interface between Nb5Si3 and InGaAs2(001); ML-r²SCAN; energy per unit interface area: 0.93 J/m²
interface between RhSi and CdZnTe2(110); ML-r²SCAN; energy per unit interface area: 1.28 J/m²
interface between Ti2AlC and CdS(000-1); ML-r²SCAN; energy per unit interface area: -1.75 J/m²
PtCoO2 on β-Ga2O3(001); ML-r²SCAN; energy per unit interface area: 0.65 J/m²